Values estimated by a neural network (not calculations):

With ML-HSE06+SOC, we obtain for InAs/In0.625Ga0.375As on GaSb(001) (remark: this method failed a lab check) an electron barrier from the first layer into the second of 0.03 eV.

With ML-HSE, we obtain for Cl_{O} in barium zirconate (Pm-3m, no. 221) (remark: further charges may be stable) a transition level above valence band (+1/0) of 4.73 eV.

Calculations on Ba2Ir6P5 (I4/mmm, no. 139) with ML-r²SCAN yield a phonon-limited resistivity at 300 K of 39.2 μΩ cm.

With ML-r2SCAN+rVV10, we obtain for C2H4Li2N2O6S (P2_1/c, no. 14) an estimated band gap of 4.20 eV.